## Nb2Lu2CaSr3O12 [Imm2], point defect V_Nb, in the growth environment that most promotes this defect
ML-r2SCAN with HSE06 band edges results
remark: further charges may be stable
formation energy ΔEf with the Fermi level at the center of the bandgap: 3.98 eV

## DyO2H2Cl [P21/m], (001) facet, from the bulk band edges
ML-r2SCAN+rVV10 results
remark: 4f levels left out
valence band maximum below the vacuum level: 7.72 eV

## Al3PdMg3Si2 [P-62m]
ML-r²SCAN results
ωp: 4.40 eV

## Pt2Ge3(100)/HgF2(110) contact
ML-r2SCAN+rVV10 with HSE06 band edges results
remark: this method failed a lab check
n-type SBH: -0.14 eV

## Sc2PtAu6 [C2/m], (131) surface
ML-r²SCAN results
WF: 4.53 eV

## La3BPb2Cl2 [Pnma]
ML-r²SCAN results
formation enthalpy: -1.34 eV/atom

## Fe2Li3Ni5 [Ibam]
ML-r²SCAN results
compression modulus: 113 GPa

## Pr7Co6Al7 [P4/mbm], (100) surface
ML-r²SCAN results
WF: 3.03 eV